Estimates for ideal, clean interfaces

Formula	Method	Remark	Interfacial work of separation [J m⁻²]
Cr₃C₂ (001)/CuAlTe₂ (001)	ML-predicted r2SCAN+rVV10	this method failed a lab check: work of separation	2.05
Zr₅Te₆ (101̄0)/PdGa (111)	ML-predicted r2SCAN+rVV10	-	1.97
cubic CdS (110)/hexagonal BN (0001)	ML-predicted r2SCAN+rVV10	-	0.25
bcc W (100)/NbIr₃ (100)	ML-predicted r2SCAN+rVV10	-	6.18
MgSc₂S₄ (100)/BaHI (001)	ML-predicted r2SCAN+rVV10	-	0.31
bcc W (111)/ScPd₃ (100)	ML-predicted r2SCAN+rVV10	-	4.02
PtGe (001)/Na (100)	ML-predicted r2SCAN+rVV10	-	1.49
SrCaGe (001)/CaSe (100)	ML-predicted r2SCAN+rVV10	-	0.62
Cmcm TaB(111) on Pnma Pd3B(001)	ML-predicted r2SCAN+rVV10	-	4.13
R-3 MgPdF6(0001) on P3221 SiO2(10-10)	ML-predicted r2SCAN+rVV10	-	1.31
Y₃Ge₅ (010)/NaBr (100)	ML-predicted r2SCAN+rVV10	this method failed a lab check: work of separation	0.39
Ti₂GaC (0001)/Ge₄As₂Te₇ (0001)	ML-predicted r2SCAN+rVV10	this method failed a lab check: work of separation	2.59
Mn₂Au (110)/AlF₃ (101̄1)	ML-predicted r2SCAN+rVV10	this method failed a lab check: work of separation	0.85
TeO₂ (101)/InSb (100)	ML-predicted r2SCAN+rVV10	-	0.61
Rb₂SnCl₆ (110)/cubic CdS (110)	ML-predicted r2SCAN+rVV10	-	0.22
Fd-3m LaRu2(110) on P63/mcm Hf5Si3(10-10)	ML-predicted r2SCAN+rVV10	-	5.13
Ti₃SiC₂ (0001)/Cu (100)	ML-predicted r2SCAN+rVV10	-	4.33
La(001) on SiC(10−10) (4H structure)	ML-predicted r2SCAN+rVV10	this method failed its lab check	3.25
Y₂C (0001)/Dy (101̄1)	ML-predicted r2SCAN+rVV10	-	1.8
P63/mmc Co(10-11) on R-3c InF3(0001)	ML-predicted r2SCAN+rVV10	this method failed a lab check: work of separation	0.92
CuAu (101)/C (111) (diamond structure) interface	ML-predicted r2SCAN+rVV10	this method failed its lab check	1.17
MoP (101̄0)/AgGaTe₂ (110)	ML-predicted r2SCAN+rVV10	this method failed a lab check: work of separation	0.78
I4/mmm KrF2(101) on Fd-3m Si(100)	ML-predicted r2SCAN+rVV10	-	9.42
LaCuO₃ (112̄0)/HfRu (110)	ML-predicted r2SCAN+rVV10	-	4.83